The numbers that follow are not calculations or measurements: all are machine-learned estimates of what the specified method would give. Some random noise has been added.

The ML-predicted DFT (r2SCAN) value of the segregation energy (best interface site versus semiconductor bulk, negative values favour pile-up) for the H interstitial at the plane of contact between Pd5In3 and Si (111) (remark: an idealized interface) is -0.7 eV.
For the segregation energy (best interface site versus semiconductor bulk, negative values favour pile-up) for a single Ga atom replacing Ge where VNi3 meets Ge (110) (remark: an idealized interface), the ML-predicted DFT (r2SCAN) value is -0.8 eV.
The table lists the ML-predicted DFT (r2SCAN) segregation energy per atom (most stable interface position minus a position inside the semiconductor) for a single vanadium interstitial at the LaB6 (relaxed from COD 2104747)/Si (001) interface (remark: an idealized interface) as -1.52 eV.
With the ML-predicted DFT (r2SCAN) functional, the segregation energy (negative when the best interface site is more stable than a site inside the semiconductor) for the Te_Si substitutional defect placed at the Y5Sn3-on-Si (001) interface (remark: an idealized interface) works out to about -2.6 eV.
With ML-predicted DFT (r2SCAN), the solute segregation energy (energy with the dopant at its preferred interface site less that with it in the semiconductor) for interstitial Ti at the boundary between Si (001) and a film of NiAs2 (remark: an idealized interface) is -2.21 eV.
Estimated segregation energy (minimum dopant energy over interface sites minus its energy within the semiconductor) for a single B interstitial sitting between the PtGe2 film and the Si (110) surface (remark: an idealized interface) (ML-predicted DFT (r2SCAN)): about -3.4 eV.
If ML-predicted DFT (r2SCAN) is used for the Re (hcp)/Si (110) heterointerface hosting interstitial Au (remark: an idealized interface), the resulting interface segregation energy is -2.4 eV.
In ML-predicted DFT (r2SCAN), the minimum segregation energy (interface minus semiconductor interior, at the most favourable site) associated with the Cr interstitial at the buried interface of Hf5Ge3 (Mn5Si3 type)-covered SiGe (110) (remark: an idealized interface) is -1.2 eV.
Note on Zn on a host lattice site at the boundary between Ge (001) and a film of Er5Si3 (remark: an idealized interface): interface segregation energy with ML-predicted DFT (r2SCAN) is -1.3 eV.
The best-site segregation energy that ML-predicted DFT (r2SCAN) assigns to an extra Zr atom between lattice sites at the V3Ge/Si (110) interface (remark: an idealized interface) is about -2.7 eV.
Turning to one Li atom in an interstitial position located at the Si (110)/NbGe2 (CrSi2 type) boundary (remark: an idealized interface), the ML-predicted DFT (r2SCAN) energy of segregation (dopant at the optimal interface site minus dopant in the semiconductor) amounts to about -0.5 eV.
ML-predicted DFT (r2SCAN) | an extra Pd atom between lattice sites at the buried interface of LaRh2-covered Ge (110) (remark: an idealized interface) | minimum segregation energy (interface minus semiconductor interior, at the most favourable site) | about -1.5 eV
In the case of a single vanadium interstitial where Re meets Si (110) (remark: an idealized interface), the bulk-to-interface transfer energy (dopant energy at the best interface site minus that in the semiconductor) from ML-predicted DFT (r2SCAN) is -2.4 eV.
Within the ML-predicted DFT (r2SCAN) approximation, the interface segregation energy (referenced to the dopant inside the semiconductor, negative if the best interface site attracts it) for the Sc2Pt/Si (001) interface with Sb at a site normally held by Si (remark: an idealized interface) takes the value about -0.6 eV.
With ML-predicted DFT (r2SCAN), the best-site segregation energy for an extra Sc atom between lattice sites at an interface site in the Ti5Ge3/SiGe (110) stack (remark: an idealized interface) is about -2.53 eV.
Question: For Mg on the Si sublattice at an interface site in the LaGe/Si (001) stack (remark: an idealized interface), what is the interface segregation energy (referenced to the dopant inside the semiconductor, negative if the best interface site attracts it) in ML-predicted DFT (r2SCAN)? Answer: about -2.74 eV.
